## orthorhombic As1 In1 Se1 (space group Pnma)
ML-r²SCAN results
modulus of rigidity (G): 11.6 GPa

## orthorhombic Lu1 O2 Ti2 (space group Immm)
ML-GGA-PBEsol results
modulus of rigidity (G): 94 GPa

## orthorhombic Cu2 Se4 Si1 Sn1 (space group Pmn2_1)
ML-r²SCAN results
modulus of rigidity (G): 22.3 GPa

## monoclinic Ga5 La5 O4 Rh2 S4 (space group C2/m)
ML-r2SCAN+rVV10 results
modulus of rigidity (G): 42.7 GPa

## rhombohedral Ca1 Pd1 Pt1 Sn1 (space group R3m)
ML-r²SCAN results
modulus of rigidity (G): 32.0 GPa

## orthorhombic Po3 Rh2 Si1 (space group Fdd2)
ML-r²SCAN results
modulus of rigidity (G): 41.4 GPa

## orthorhombic La2 Mg4 Mn1 Ru1 (space group Amm2)
ML-r²SCAN results
modulus of rigidity (G): 24.5 GPa

## tetragonal Ca4 In5 Sc1 (space group P4/mmm)
ML-r²SCAN results
modulus of rigidity (G): 23.2 GPa